RhOBr [Pmmn, orthorhombic] was studied in ML-r2SCAN+rVV10 shifted to the HSE06 gap, where its index of refraction along c at a wavelength of 589 nm equals 2.70. Am3MnGaS7 [P63, hexagonal] was studied in ML-r2SCAN shifted to the HSE06 gap, where its index of refraction along c at a wavelength of 589 nm equals 2.98. SnTe2 [I-42d] was studied in ML-r2SCAN+rVV10 shifted to the HSE06 gap, where its index of refraction along c at a wavelength of 589 nm equals 3.95. Within ML-r2SCAN shifted to the HSE06 gap + SOC, Ba2InCl5 [P21/c] is found to have an index of refraction along c at a wavelength of 589 nm of 1.93.